Surrogate-model predictions

Crystal & Theory & Remark & Work of separation [J/m²] \\
\hline
β-DyH$_{2}$(110)/sillenite-type Bi$_{12}$SiO$_{20}$(110) junction & ML-estimated r2SCAN+rVV10 & this method failed a lab check: work of separation & 1.8 \\
hexagonal close-packed Os(0001)/rhombohedral Y$_{6}$WO$_{12}$(10$\bar{1}$1) junction & ML-estimated r2SCAN+rVV10 & this method failed a lab check: work of separation & 1.73 \\
cubic Nb$_{3}$Sn(100)/tetragonal AgLaOS(102) junction & ML-estimated r2SCAN+rVV10 & this method failed a lab check: work of separation & 2.08 \\
trigonal SrZn$_{2}$P$_{2}$(10$\bar{1}$1)/rhombohedral NaLuS$_{2}$(10$\bar{1}$4) junction & ML-estimated r2SCAN+rVV10 & - & 0.89 \\
Pnma Ir2Si(001) on Pnma SrNbO3(101) & ML-estimated r2SCAN+rVV10 & - & 2.65 \\
ZrO$_{2}$(100) (polar orthorhombic hafnia structure)/Pb(111) interface & ML-estimated r2SCAN+rVV10 & this method failed a lab check: a work of adhesion's change between two substrates & 0.45 \\
Fm-3m PtIn2(110) on Fm-3m Cu(100) & ML-estimated r2SCAN+rVV10 & - & 2.57 \\
orthorhombic V$_{2}$B$_{3}$(010)/B3 AlSb(100) junction & ML-estimated r2SCAN+rVV10 & this method failed a lab check: work of separation & 2.78 \\
rhombohedral SrCN$_{2}$(01$\bar{1}$2)/pyrochlore-type La$_{2}$Zr$_{2}$O$_{7}$(110) junction & ML-estimated r2SCAN+rVV10 & - & 0.88 \\
tetragonal TiAl$_{3}$(001)/tetragonal TiAlN$_{2}$(001) [rock salt (100)] junction & ML-estimated r2SCAN+rVV10 & - & 2.45 \\
L12 NbRh$_{3}$(111)/cubic Pd$_{3}$Sn(111) junction & ML-estimated r2SCAN+rVV10 & - & 4.22 \\
P63/mmc Nb4AlC3(0001) on Pm-3m LaSn3(110) & ML-estimated r2SCAN+rVV10 & - & 2.81 \\
hexagonal MoP(10$\bar{1}$1)/cubic CaO(100) junction & ML-estimated r2SCAN+rVV10 & this method failed a lab check: work of separation & 1.13 \\
hexagonal Co(0001)/TaN(11$\bar{2}$0) [P$\bar{6}$2m] junction & ML-estimated r2SCAN+rVV10 & - & 2.98 \\
hexagonal Be(10$\bar{1}$1)/hexagonal Tm(10$\bar{1}$0) junction & ML-estimated r2SCAN+rVV10 & - & 2.87 \\
tetragonal Ni$_{3}$P(110)/half-Heusler LiAlSi(100) junction & ML-estimated r2SCAN+rVV10 & this method failed a lab check: work of separation & 2.62 \\
F-43m AlP(110) on I-42d CuGaS2(110) & ML-estimated r2SCAN+rVV10 & - & 1.9 \\
tetragonal Hf$_{2}$Si(001)/hexagonal Nb$_{2}$AlC(0001) junction & ML-estimated r2SCAN+rVV10 & - & 4.34 \\
Li(110) on TiO2-ended BaTiO3(001) (cubic perovskite structure) & ML-estimated r2SCAN+rVV10 & this method failed a lab check: a work of adhesion's change between two substrates & 2.2 \\
tetragonal Th$_{2}$N$_{2}$Te(102)/loellingite FeAs$_{2}$(010) junction & ML-estimated r2SCAN+rVV10 & - & 0.84 \\
ZrSiO$_{4}$(101) (zircon structure)/Ru(0001) interface & ML-estimated r2SCAN+rVV10 & this method failed a lab check: a work of adhesion's change between two substrates & 1.38 \\
C2/m Ni3Sn4(001) on Ibam SiSe2(010) & ML-estimated r2SCAN+rVV10 & this method failed a lab check: work of separation & 0.46 \\
orthorhombic ZrSi(111)/tetragonal AcOCl(001) junction & ML-estimated r2SCAN+rVV10 & this method failed a lab check: work of separation & 0.61 \\
hexagonal YSF(0001)/cubic SrCl$_{2}$(110) junction & ML-estimated r2SCAN+rVV10 & - & 0.69 \\